# Neural-network predictions for possibly hypothetical materials

At the ML-r²SCAN level, Sr2Ag2Al in Immm shows an elastic constant (C66) of 27 GPa.

According to ML-r²SCAN, Co3La4Sr in P4/mmm has an elastic constant (C66) of 18 GPa.

According to ML-r²SCAN, Ru2InAl7Ti3Ba2 in P-4m2 has an elastic constant (C66) of 53 GPa.

According to ML-r²SCAN, CdV in Cmmm has an elastic constant (C66) of 42 GPa.